# ML estimates for real and hypothetical materials

Q: What does ML-r²SCAN give for Na2Sc3Nb4F28 (P-1)?
A: The m_dh* is 11.3 m_e.

Q: What does ML-r2SCAN+rVV10 give for ZnInGaTe3Se (P1)?
A: The m_dh* is 0.91 m_e.

Task: estimate the ML-r2SCAN+rVV10 result for AtI (Cmcm).
Answer: m_dh* 2.52 m_e

Task: estimate the ML-r2SCAN+rVV10 result for BeGaSiP3 (C2).
Answer: m_dh* 0.98 m_e

Task: estimate the ML-r²SCAN result for Ni2MnSc2S6 (C2/m).
Answer: m_dh* 1.96 m_e

Task: estimate the ML-r2SCAN+rVV10 result for Cs2AgTaSe4 (Fddd).
Answer: m_dh* 3.64 m_e

Q: What does ML-r2SCAN+rVV10 give for RbSi2TeP3Se4 (C2)?
A: The m_dh* is 3.21 m_e.

Task: estimate the ML-r²SCAN result for Sr2Hf3O8 (C2/m).
Answer: m_dh* 6.7 m_e

Q: What does ML-r²SCAN give for YSbO4 (C2/c)?
A: The m_dh* is 4.7 m_e.

Q: What does ML-r²SCAN give for Rb2Ag(SCN)3 (P21/c)?
A: The m_dh* is 7.5 m_e.

Task: estimate the ML-HSE06 + SOC result for Cs2NaRh(CN)6 (P21/c).
Answer: m_dh* 15.5 m_e

Task: estimate the ML-r2SCAN+rVV10 result for Rb3Ba2NpSe6 (I213).
Answer: m_dh* 7.6 m_e

Q: What does ML-r2SCAN+rVV10 give for Na2SiP2 (Ibam)?
A: The m_dh* is 1.55 m_e.

Q: What does ML-r2SCAN+rVV10 give for C12H12Ni2 (P-1)?
A: The m_dh* is 7.2 m_e.

Task: estimate the ML-r²SCAN result for Ca4Sb2Se4S3 (P21).
Answer: m_dh* 1.18 m_e

Task: estimate the ML-r2SCAN+rVV10 result for TlScF6 (R-3).
Answer: m_dh* 15.7 m_e

Q: What does ML-r2SCAN+rVV10 give for As2PdSe3 (Pnma)?
A: The m_dh* is 1.94 m_e.

Task: estimate the ML-r²SCAN result for YMnNb2O7Br (P4/mmm).
Answer: m_dh* 5.9 m_e

Task: estimate the ML-r²SCAN result for Tl(BF4)F (P21/c).
Answer: m_dh* 9.2 m_e

Task: estimate the ML-r2SCAN+rVV10 result for PCl3 (C2/m).
Answer: m_dh* 5.6 m_e

Q: What does ML-r2SCAN+U+rVV10 give for NH4ZnBr3 (P63)?
A: The m_dh* is 6.7 m_e.

Q: What does ML-r²SCAN give for VAgF4 (C2/c)?
A: The m_dh* is 10.3 m_e.

Q: What does ML-r²SCAN give for MoTaF6 (Fm-3m)?
A: The m_dh* is 11.9 m_e.

Q: What does ML-r2SCAN+U give for Sr4NiTa10O30 (C2)?
A: The m_dh* is 3.65 m_e.